Surrogate-model predictions for materials that may not exist (not calculations):

CsKTl₂Se₂ (P3̄m1, no. 164)
functional: ML-r²SCAN+rVV10
energy of formation: -0.91 eV per atom

P-6m2 WC(11-20) on I222 Ag2BaSnSe4(010)
functional: ML-r²SCAN+rVV10
remark: this method failed a lab check
work of separation: 1.84 J/m²

YMgPO (P4/nmm), temperature: 300
functional: ML-r2SCAN
mean lattice thermal conductivity with one isotope of each element at 300 K by the Boltzmann equation in r2SCAN: 8.8 W/(m K)

V4Fe21Rh3N8 (P6mm)
functional: ML-r2SCAN
plasma frequency: 1.71 eV

In₀.₆₈₇₅Al₀.₃₁₂₅As₀.₆₈₇₅Sb₀.₃₁₂₅/MgSe₁₋ₓTeₓ (x = 0.375), coherently strained to (110)-oriented GaSb
functional: ML-HSE06 + spin-orbit coupling
remark: this method failed a lab check
electron barrier from the first layer into the second: 0.89 eV

AlTi₃O₈ (P4̄m2, no. 115)
functional: ML-r²SCAN+U+rVV10
predicted band gap: 0.00 eV

KCdB₃O₆ (C2/c, no. 15)
functional: ML-r²SCAN+rVV10
bulk modulus: 48.7 GPa

P4132 Ta3Al2C(100) on C2/c BiVO4(11-1)
functional: ML-r²SCAN+rVV10
remark: this method failed a lab check
work of separation: 2.56 J/m²

CuInGaPSe₂ (Imm2, no. 44)
functional: ML-r²SCAN+rVV10
energy of formation: -0.49 eV per atom

Ti2Pt2GaAl (P-6m2)
functional: ML-r2SCAN
plasma frequency: 3.46 eV

BaSn₂O₃ (C2/c, no. 15), tin-site antimony
functional: ML-r²SCAN with HSE06 band edges
remark: further charges may be stable
transition level above valence band (+1/0): 1.25 eV

Ta₁₈Ti₆Nb₂Mo₃ (P4mm, no. 99)
functional: ML-r2SCAN
bulk modulus: 182 GPa

PrOI (P4/nmm), O migration by the vacancy mechanism, charge: -2, path: the easiest
functional: ML-r²SCAN on a learned potential's paths
migration barrier: 0.87 eV

ZnIn₂Te₃Se (P1, no. 1)
functional: ML-r²SCAN+rVV10
hole mass: 0.45 m_e

In₆Pt₅ (C2/m, no. 12), (100) slab
functional: ML-r2SCAN
surface energy: 0.93 J/m²

AcInP₂ (Pnma, no. 62)
functional: ML-HSE06
predicted band gap: 0.67 eV

Nd₃Si₆N₁₁ (P4bm, no. 100), silicon-site gallium
functional: an ML model of the study of a defect (r²SCAN, against HSE06's band edges, with one trapped carrier's self-interaction removed)
remark: further charges may be stable
defect's formation energy in mid-gap, under the growth that favours it: 0.52 eV

Ba₃Ti₂Se₆(Se₂) (C2/m, no. 12)
functional: ML-r²SCAN+U+rVV10
predicted band gap: 0.91 eV

In₀.₃₇₅Al₀.₅₆₂₅Ga₀.₀₆₂₅As₀.₂₅Sb₀.₇₅/In₀.₅Al₀.₅As₀.₇₅Sb₀.₂₅, coherently strained to (001)-oriented Al₀.₈₇₅Ga₀.₁₂₅Sb
functional: ML-HSE06 + spin-orbit coupling
remark: this method failed a lab check
electron barrier from the first layer into the second: -0.45 eV

TlCr(SeO4)2 (C2/m)
functional: ML-HSE06
predicted band gap: 4.38 eV

Pt₃Ga/c-BN(110) metal-semiconductor junction
functional: ML-r²SCAN with HSE06 band edges
remark: this method failed a lab check
electron barrier: 2.88 eV

PSe (P4₂/ncm, no. 138)
functional: ML-r²SCAN+rVV10
energy of formation: -0.03 eV per atom

AgHg2AlTe4 (I-42m), Ni on Al's site
functional: ML-r²SCAN+rVV10 with HSE06 band edges
remark: further charges may be stable
transition level above valence band (+1/0): 0.13 eV

amorphous S₄₉As₂₄Ge₂₂In₅
functional: ML-r²SCAN with HSE06's shift
remark: a learned potential made the glass; this method failed a lab check
predicted Tauc gap: 1.54 eV

amorphous As₅₄S₃₂Ge₁₄
functional: ML-r²SCAN+rVV10
remark: a learned potential made the glass
Young's modulus: 24.1 GPa

ZrGePb₂SeO₇ (C2/c, no. 15), interstitial hydrogen
functional: ML-HSE06
remark: further charges may be stable
transition level above valence band (0/-1): 2.75 eV

amorphous Ta₂O₅-GeO₂-Bi₂O₃ (molar ratio 47.7:43.8:8.6)
functional: ML-r²SCAN with HSE06's shift
remark: a learned potential made the glass; this method failed a lab check
predicted Tauc gap: 4.69 eV

TaRuSb (F-43m), Mo on Sb's site
functional: ML-HSE06
remark: further charges may be stable
transition level above valence band (+1/0): 0.58 eV

Ce₃PN₅ (I4/mcm, no. 140)
functional: ML-r2SCAN
bulk modulus: 154 GPa

amorphous B₅₃Te₂₄N₂₃ (mass density 2.115 g cm⁻³)
functional: ML-r²SCAN+rVV10
remark: a learned potential made the glass
Young's modulus: 87 GPa

C₂₂H₃₀GeK₁₂O₈ (P1̄, no. 2)
functional: ML-r²SCAN+rVV10
mean electron mass: 3.9 electron masses

Ir (Fm3̄m, no. 225), dilute Mg dopant
functional: ML-r2SCAN
heat of solution from its element: -0.77 eV